Surrogate-model predictions

rutile germanium dioxide [P4<sub>2</sub>/mnm, #136], V<sub>Ge</sub>–Fe<sub>i</sub> complex
functional: ML-predicted HSE06
pair binding energy for Fermi level at the valence band maximum (positive = bound): 2.83 eV

sinoite (disilicon dinitride oxide), As<sub>Si</sub>–C<sub>N</sub> complex
functional: ML-HSE06
pair binding energy for As<sub>Si</sub><sup>•</sup> + C<sub>N</sub><sup>×</sup> -> (As<sub>Si</sub>-C<sub>N</sub>)<sup>•</sup> (positive = bound): 0.48 eV

low quartz (silica), Y<sub>Si</sub>–V<sub>Si</sub> complex
functional: surrogate HSE06
remark: shallow levels aren't counted
ε(2-/3-) − E<sub>v</sub>: 6.2 eV

3C-silicon carbide [F-43m, #216], Lu<sub>C</sub>–Pd<sub>Si</sub> complex
functional: ML-HSE06
pair binding energy for Lu<sub>C</sub><sup>×</sup> + Pd<sub>Si</sub>′ -> (Lu<sub>C</sub>-Pd<sub>Si</sub>)′ (positive = bound): 2.01 eV

indium phosphide, S<sub>P</sub>–Cu<sub>i</sub> complex
functional: ML-HSE06
remark: shallow levels aren't counted
ε(2+/0) − E<sub>v</sub>: 1.31 eV

anatase (titanium dioxide), Ga<sub>O</sub>–Si<sub>Ti</sub> complex
functional: surrogate HSE06
remark: shallow levels aren't counted
ε(0/1-) − E<sub>v</sub>: 3.09 eV

monoclinic gallium oxide, In<sub>Ga</sub>–Y<sub>Ga</sub> complex
functional: ML-HSE06
pair binding energy for In<sub>Ga</sub><sup>×</sup> + Y<sub>Ga</sub><sup>×</sup> -> (In<sub>Ga</sub>-Y<sub>Ga</sub>)<sup>×</sup> (positive = bound): -0.02 eV

cubic scandium oxide, Sr<sub>Sc</sub>–K<sub>i</sub> complex
functional: surrogate HSE06
pair binding energy for Fermi level at the conduction band minimum (positive = bound): 0.03 eV

ZrSiO4 [I41/amd], Ca on Zr's site next to interstitial C
functional: ML-HSE06
remark: shallow levels aren't counted
ε(0/1-) − E<sub>v</sub>: 3.67 eV

theta-Al2O3 [C2/m], Cd on Al's site next to Mg on Al's site
functional: ML-HSE06
pair binding energy for Cd<sub>Al</sub><sup>×</sup> + Mg<sub>Al</sub>′ -> (Cd<sub>Al</sub>-Mg<sub>Al</sub>)′ (positive = bound): 0.22 eV

silicon, diffusion of interstitial W, singly positive
functional: estimated r2SCAN
migration barrier: 1.74 eV

bixbyite indium oxide, diffusion of interstitial Si, doubly positive
functional: ML-predicted r2SCAN
migration barrier: 1.53 eV

C-type yttrium oxide, Ag<sub>Y</sub>–F<sub>O</sub> complex
functional: estimated HSE06
pair binding energy for Ag<sub>Y</sub>′ + F<sub>O</sub><sup>•</sup> -> (Ag<sub>Y</sub>-F<sub>O</sub>)<sup>×</sup> (positive = bound): 0.81 eV

monoclinic HfO2 [P21/c], Ba on Hf's site next to interstitial N
functional: ML-predicted HSE06
remark: shallow levels aren't counted
ε(3+/1+) − E<sub>v</sub>: 0.85 eV

gallium phosphide, Al<sub>Ga</sub>–N<sub>i</sub> complex
functional: ML-HSE06
remark: shallow levels aren't counted
E<sub>c</sub> − ε(0/1-): 1.25 eV

zircon-type hafnium silicate, Be<sub>Hf</sub>–Zr<sub>Hf</sub> complex
functional: ML-predicted HSE06
pair binding energy for Be<sub>Hf</sub>′′ + Zr<sub>Hf</sub><sup>×</sup> -> (Be<sub>Hf</sub>-Zr<sub>Hf</sub>)′′ (positive = bound): 0.15 eV